Estimated by a model fitted to DFT

{"formula": "rhombohedral Ti8C5(01-15)/body-centered tetragonal In(110) interface", "xc": "ML-r2SCAN+rVV10", "separation work [J/m^2]": 2.64}
{"formula": "orthorhombic RuB2(001)/orthorhombic Mg2SiO4(100) interface", "xc": "ML-r2SCAN+rVV10", "remark": "this method failed a lab check: work of separation", "separation work [J/m^2]": 2.09}